# Learned estimates of DFT results for materials that may not exist

Within ML-r2SCAN+rVV10, amorphous Zn42Ge37As12Sn9 oxide (remark: a learned potential made the glass) is found to have an elastic modulus (E) of 79 GPa.